According to ML-r²SCAN+rVV10 with HSE06 band edges, Si3N4(0001) (P6_3/m) covered by Y5Ge3(0001) (P6_3/mcm) (remark: this method failed a lab check) has an n-type Schottky barrier height of 3.57 eV.
According to ML-r²SCAN+rVV10 with HSE06 band edges, Ba2HfS4(001) (I4/mmm) covered by Yb(100) (Fm-3m) (remark: this method failed a lab check) has an n-type Schottky barrier height of -0.87 eV.
At the ML-r²SCAN+rVV10 with HSE06 band edges level, P4/nmm HfSiS(001) on I41/amd BaCu2O2(001) (remark: this method failed a lab check) shows an n-type Schottky barrier height of 1.75 eV.
According to ML-r²SCAN+rVV10 with HSE06 band edges, HfO2(111) (Fm-3m) covered by TaB(010) (Cmcm) (remark: this method failed a lab check) has an n-type Schottky barrier height of 1.55 eV.
At the ML-r²SCAN+rVV10 with HSE06 band edges level, AlNbO4(110) (C2/m) covered by TaAs(103) (I4_1md) (remark: this method failed a lab check) shows an n-type Schottky barrier height of 1.30 eV.
According to ML-r²SCAN+rVV10 with HSE06 band edges, In4Sn3O12(001) (P-1) covered by Y2BiO2(001) (I4/mmm) (remark: this method failed a lab check) has an n-type Schottky barrier height of -0.84 eV.
At the ML-r²SCAN+rVV10 with HSE06 band edges level, Be2C(111) (Fm-3m) covered by Cr(111) (Im-3m) (remark: this method failed a lab check) shows an n-type Schottky barrier height of 0.99 eV.
According to ML-r²SCAN+rVV10 with HSE06 band edges, TiO2(100) (P4_2/mnm) covered by Mn2Au(110) (I4/mmm) (remark: this method failed a lab check) has an n-type Schottky barrier height of 0.53 eV.
According to ML-r²SCAN+rVV10 with HSE06 band edges, Cmcm Nb2B3(010) on P63/mmc WSe2(0001) (remark: this method failed a lab check) has an n-type Schottky barrier height of 0.48 eV.
At the ML-r²SCAN+rVV10 with HSE06 band edges level, I41/amd Mo2N(001) on R-3m BaTiF6(01-12) (remark: this method failed a lab check) shows an n-type Schottky barrier height of 0.54 eV.
At the ML-r²SCAN+rVV10 with HSE06 band edges level, BiScO3(010) (Cc) covered by AuSn(10-11) (P6_3/mmc) (remark: this method failed a lab check) shows an n-type Schottky barrier height of 0.80 eV.
According to ML-r²SCAN+rVV10 with HSE06 band edges, LaCuO2(01-12) (R-3m) covered by Zr3O(0001) (R-3c) (remark: this method failed a lab check) has an n-type Schottky barrier height of 1.08 eV.